# Surrogate-model predictions for materials that may not exist

At the ML-r2SCAN+rVV10 level, Pnma SrZnO2(001) on P21/c La2Si2O7(011) (remark: this method failed a lab check) shows a work of separation of 1.20 J/m^2.